A fitted model's guesses (not simulated directly).

CoI<sub>3</sub>(01-15) slab in R-3 | ML-r2SCAN+U+rVV10 | filled surface states above valence top 0.151 eV
LuAu<sub>3</sub>O<sub>6</sub>(20-23) slab in P3<sub>1</sub>21 | ML-r²SCAN | filled surface states above valence top 0.410 eV
Sr<sub>6</sub>YFe(BO<sub>3</sub>)<sub>6</sub>(10-11) slab in R-3 | ML-r²SCAN | filled surface states above valence top 1.00 eV
KCrP<sub>2</sub>O<sub>7</sub>(110) slab in P2<sub>1</sub>/c | ML-r2SCAN+U | filled surface states above valence top 0.259 eV
BiGeSbO<sub>6</sub>(0001) slab in P312 | ML-r²SCAN | filled surface states above valence top 0.183 eV
vanadyl arsenate (VO(AsO<sub>4</sub>)) in Cc, (010)-oriented surface | ML-r²SCAN | filled surface states above valence top 0.502 eV
BaPdO<sub>2</sub>(210) slab in Pnma | ML-r²SCAN | filled surface states above valence top 0.265 eV
Pb2CrNbO6 in Fm-3m, (110) surface | ML-r2SCAN+U | filled surface states above valence top 0.272 eV
ZnHoF<sub>5</sub>(110) slab in C2/c | ML-r²SCAN | filled surface states above valence top 0.294 eV
Cd<sub>4</sub>Sn<sub>2</sub>HgS<sub>9</sub>(010) slab in Pmm2 | ML-r2SCAN+rVV10 | filled surface states above valence top 0.176 eV
AgScO<sub>2</sub>(10-11) slab in R-3m | ML-r²SCAN | filled surface states above valence top 0.202 eV
Pr<sub>3</sub>NbO<sub>7</sub>(102) slab in P-1 | ML-r²SCAN | filled surface states above valence top 0.255 eV
K2TeO4 in Pnma, (001) surface | ML-r²SCAN | filled surface states above valence top 0.405 eV
VTaO<sub>5</sub>(100) slab in C2/c | ML-r²SCAN | filled surface states above valence top 0.198 eV
MgCuO2 in Cmmm, (111) surface | ML-r²SCAN | filled surface states above valence top 0.198 eV
K<sub>2</sub>LiInF<sub>6</sub>(001) slab in C2 | ML-r²SCAN | filled surface states above valence top 0.243 eV
Y<sub>3</sub>Ga<sub>5</sub>S<sub>12</sub>(301) slab in P2<sub>1</sub>/m | ML-r²SCAN | filled surface states above valence top 0.480 eV
Ra4Mo3WS16 in Cmce, (100) surface | ML-r²SCAN | filled surface states above valence top 0.161 eV
B2F7 in P21/m, (10-1) surface | ML-r2SCAN+rVV10 | filled surface states above valence top 0.342 eV
scandium disilicate (Sc<sub>2</sub>Si<sub>2</sub>O<sub>7</sub>) in C2/m, (201)-oriented surface | ML-r²SCAN | filled surface states above valence top 0.58 eV
barium selenide (BaSe) in P6<sub>3</sub>/mmc, (11-24)-oriented surface | ML-r²SCAN | filled surface states above valence top 0.185 eV
CaZnO<sub>2</sub>(01-11) slab in P3<sub>1</sub>21 | ML-r²SCAN | filled surface states above valence top 0.56 eV
Sr<sub>4</sub>ScCrO<sub>8</sub>(101) slab in P2/m | ML-r2SCAN+U | filled surface states above valence top 0.292 eV
Cd<sub>2</sub>InVN<sub>4</sub>(120) slab in Pmn2<sub>1</sub> | ML-r²SCAN | filled surface states above valence top 0.187 eV
SrCa<sub>2</sub>Sn<sub>3</sub>O<sub>9</sub>(01-1) slab in P-1 | ML-r²SCAN | filled surface states above valence top 0.58 eV
La<sub>5</sub>Dy<sub>6</sub>Sc<sub>9</sub>P<sub>4</sub>Ru<sub>6</sub>O<sub>45</sub>(001) slab in Cm | ML-r²SCAN | filled surface states above valence top 0.211 eV
Rb2SrCl4 in Pbam, (100) surface | ML-r2SCAN+U | filled surface states above valence top 0.398 eV
Sr4In2O7 in Cmcm, (001) surface | ML-r2SCAN+rVV10 | filled surface states above valence top 0.221 eV
RuBiSe(010) slab in P2<sub>1</sub>/c | ML-r²SCAN | filled surface states above valence top 0.232 eV
Sr<sub>3</sub>Se<sub>2</sub>O(11-20) slab in P-3m1 | ML-r2SCAN+rVV10 | filled surface states above valence top 0.324 eV
TlSrCl<sub>3</sub>(011) slab in Pnma | ML-r2SCAN+rVV10 | filled surface states above valence top 0.256 eV
Ba4Zr3Se10 in I4/mmm, (103) surface | ML-r2SCAN+rVV10 | filled surface states above valence top 0.357 eV